Surrogate-model predictions

* Cu (110) (Fm-3m)/La2Zr2O7 (110) (Fd-3m) interface: ML-r²SCAN+rVV10 (remark: this method failed a lab check: work of separation) ideal work of separation 0.89 J/m2